Estimates for ideal, clean interfaces

cubic LaSn3(100)/cubic RhSi(110) junction by ML-predicted r2SCAN+rVV10 -> work of separation per unit area 2.09 J m⁻²
hexagonal NiSb(10-11)/cubic ThSe(100) junction by ML-predicted r2SCAN+rVV10 -> work of separation per unit area 2.04 J m⁻²